Properties predicted by machine learning for possibly hypothetical materials (not calculations)

formula & space group & case & method & remark & result \\
\hline
MnNiBi5Se4S6 & C2/m & - & ML-r2SCAN+rVV10 & - & formation energy -0.47 eV/atom \\
MgBiNOF6 & Ima2 & (110) surface plane & ML-DFT (r2SCAN) & - & ionization energy 8.03 eV \\
Ba3PtAl10O20 & C2/m & - & ML-r2SCAN+U, with HSE06's ε∞ & - & static dielectric constant 9.6 \\
Bi(01-12) contact to 1L MoTe2 & - & - & ML-r2SCAN+rVV10 & - & unrelaxed work of separation 0.36 J/m² \\
Tl5PbSi3 & P2_1/m & - & ML-r2SCAN, from the Fermi surface & - & mean plasma frequency 3.07 eV \\
R-3m KLaS2(10-14) contacted by P6/mmm SrAg5(10-10) & - & - & ML-r2SCAN+rVV10 with HSE06 band edges & this method failed a lab check & electron barrier 0.75 eV \\
Ba3Ni2O5 & C2 & for T = 300 K & ML-r2SCAN+U & - & isotopically pure lattice thermal conductivity 1.99 W/(m K) \\
Ag2O3 & Fdd2 & - & ML-DFT (r2SCAN) & - & bulk modulus 96 GPa \\
Pnma Ca2GeO4(010) contacted by Pm-3m AuZn(110) & - & - & ML-r2SCAN+rVV10 with HSE06 band edges & this method failed a lab check & electron barrier 1.57 eV \\
Fe5Co2Al7 & P2/m & (104) surface & ML-DFT (r2SCAN) & - & surface energy 2.04 J/m2 \\
LiVTeO6 & P4_2nm & - & ML-DFT (r2SCAN) & - & electronic permittivity by r2SCAN 5.84 \\
interface between crystalline TaHfC2 and a-Al2O3, interfacial oxygen 4.5 nm⁻² & - & - & ML-DFT (r2SCAN) & a learned potential made the glass; this method failed a lab check & effective work function 3.82 eV \\
AuWSe3 & P-1 & (-111) surface & ML-RPBE & - & adsorption energy of S by RPBE 0.31 eV \\
Tm4(Te4O10)(TcO4)4 & P-1 & - & ML-DFT (r2SCAN) & - & mean electron effective mass 8.8 m_e \\
Y4Mg2Rh & Cmmm & (100) surface plane & ML-DFT (r2SCAN) & - & work function 3.12 eV \\
W(110)/Ta-ended TaB2(0001) interface & - & - & ML-r2SCAN+rVV10 & this method failed a lab check & work of separation 6.21 J/m² \\
Ca6ZrS8 & Fm-3m & at 300 K & ML-DFT (r2SCAN) & - & isotopically pure lattice thermal conductivity 5.9 W/(m K) \\
BaRh2SbAs & P2_1/m & - & ML-DFT (r2SCAN) & - & plasma frequency 3.41 eV \\
Ca7Ta8O27 & R3m & - & ML-r2SCANh & - & static dielectric constant 58.2 \\
Fm-3m Rb2O(111)/I4_1/a CaWO4(101) interface & - & - & ML-r2SCAN+rVV10 with HSE06 band edges & - & valence offset (film less substrate) 2.93 eV \\
Ti3C2Bi & P6_3/mmc & (0001) surface plane & ML-DFT (r2SCAN) & - & surface energy 0.73 J/m2 \\
Rb6Ge2O7 & P2_1/c & Ge monovacancy, in the growth limit that most favours this defect & ML-r2SCAN with HSE06 band edges & further charges may be stable & formation energy with Fermi level in mid gap 2.74 eV \\
La4Sb2PS & P2/m & - & ML-r2SCAN+rVV10 & - & formation energy -1.82 eV/atom \\
(GeO2)2(SO3) & P2_1 & (011) surface plane & ML-r2SCAN+rVV10 & - & surface energy 0.60 J/m2 \\
Al0.5Ga0.5As/In0.125Al0.875As, coherently strained to (001)-oriented Al0.375Ga0.625As & - & - & ML-HSE06 + spin-orbit coupling & this method failed a lab check & electron barrier from the first layer into the second -0.23 eV \\
Ge(110)–CrB interface & - & - & ML-r2SCAN with HSE06 band edges & this method failed a lab check & electron barrier 0.45 eV \\
SrHf4As2S3O23 & P-3 & interstitial Al & an ML model of the study of a defect (r2SCAN, against HSE06's band edges) & further charges may be stable & defect's formation energy in mid-gap, under the growth that favours it 4.14 eV \\
Pbcn V2C(010) on P-1 CaGe2O5(100) & - & - & ML-r2SCAN+rVV10 & this method failed a lab check & work of separation 3.29 J/m² \\
NIrF6 & R-3 & (11-20) surface plane & ML-DFT (r2SCAN) & - & adsorption energy of H by r2SCAN -0.80 eV \\
InHf2S4 & P2/m & - & ML-r2SCAN+rVV10 & - & formation energy -1.53 eV/atom \\
BeNdC & Cmcm & neutral C monovacancy, carbon chemical potential at its upper limit & ML-DFT (r2SCAN) & - & formation energy 1.40 eV \\
Ca2CoN3 & P-1 & Ca_Co + Co_Ca antisite pair, charge: 0 & ML-DFT (r2SCAN) & - & energy to exchange two nearby atoms 3.87 eV \\